Approximate values from a learned model for materials that may not exist

- amorphous Si$_{0.77}$Nb$_{0.14}$Ba$_{0.09}$O$_{0.85}$N$_{0.754}$: ML-r²SCAN+rVV10 (remark: a learned potential made the glass) Young's modulus 120 GPa
- orthorhombic barium palladium chloride BaPdCl$_4$ (space group Pbcn): ML-r²SCAN+rVV10 shear modulus 10.0 GPa
- Cd2OSe (space group I-42d), Li on Cd's site, in the growth that favours it most: ML-r²SCAN with HSE06 band edges (remark: further charges may be stable) formation energy with Fermi level in mid gap 1.38 eV
- rhombohedral La$_2$OS (space group R$\bar{3}$m): ML-r2SCAN meta-GGA plasma frequency 3.54 eV